Surrogate-model predictions

Crystal & Method & Remark & Result \\
\hline
rhombohedral KDyS$_2$ (10-11) grown on orthorhombic Ca$_2$Sn (001) & ML-estimated r2SCAN+rVV10 & - & separation work 0.9 J/m^2 \\
tetragonal NbP (001) grown on cubic RbCl (100) & ML-estimated r2SCAN+rVV10 & this method failed a lab check: work of separation & separation work 0.5 J/m^2 \\
Fm-3m Ir2P(110) on Pm-3m ScF3(110) & ML-estimated r2SCAN+rVV10 & this method failed a lab check: work of separation & separation work 0.6 J/m^2 \\
cubic YbPd (111) grown on cubic FeNi$_3$ (111) & ML-estimated r2SCAN+rVV10 & - & separation work 3 J/m^2 \\
Pmmn TaNi3(001) on R-3m CdCl2(0001) & ML-estimated r2SCAN+rVV10 & this method failed a lab check: work of separation & separation work 0.5 J/m^2 \\
Fm-3m Co(100) on Fm-3m BaS(100) & ML-estimated r2SCAN+rVV10 & this method failed a lab check: work of separation & separation work 1.1 J/m^2 \\
cubic AcH$_2$ (110) grown on cubic SrMg (110) & ML-estimated r2SCAN+rVV10 & - & separation work 1.2 J/m^2 \\
tetragonal MnGa (001) grown on monoclinic PbTi$_3$O$_7$ (001) & ML-estimated r2SCAN+rVV10 & this method failed a lab check: work of separation & separation work 2 J/m^2 \\
trigonal Nd$_2$O$_3$ (0001) grown on trigonal MgBe$_2$N$_2$ (0001) & ML-estimated r2SCAN+rVV10 & - & separation work 0.9 J/m^2 \\
P4/mmm FeNi(101) on I4/mcm Cr5B3(112) & ML-estimated r2SCAN+rVV10 & - & separation work 4.9 J/m^2 \\
Cmcm BaPd(010) on Cmce KO(110) & ML-estimated r2SCAN+rVV10 & this method failed a lab check: work of separation & separation work 0.8 J/m^2 \\
cubic PdGa (100) grown on hexagonal CaIn$_2$P$_2$ (0001) & ML-estimated r2SCAN+rVV10 & this method failed a lab check: work of separation & separation work 2 J/m^2 \\
Tl (0001)/NiSi$_2$ (110) & ML-estimated r2SCAN+rVV10 & this method has passed no lab check, and failed one on pairs that react & ideal work of separation (W$_{sep}$) 1.2 J/m^2 \\
Im-3m Mo(110) on Pm-3m YZn(110) & ML-estimated r2SCAN+rVV10 & - & separation work 3.5 J/m^2 \\
cubic Pd (110) grown on tetragonal V$_3$S (110) & ML-estimated r2SCAN+rVV10 & - & separation work 3.6 J/m^2 \\
Ni (111)/PdSi (111) & ML-estimated r2SCAN+rVV10 & this method has passed no lab check, and failed one on pairs that react & ideal work of separation (W$_{sep}$) 3.6 J/m^2 \\